# Estimates from a network trained on simulations for real and hypothetical materials (not first-principles results)

Calculations on NaY2AgSe4 (Imma) with ML-DFT (r2SCAN) yield an electron effective mass of 0.5 electron masses.